crystal & symmetry & method & S-wave velocity V$_S$ [km s⁻¹] \\
\hline
Ag$_3$Cu$_6$Ga$_2$Al$_{27}$Sr$_9$ & Pm, monoclinic & ML-DFT (r2SCAN) & 3.2 \\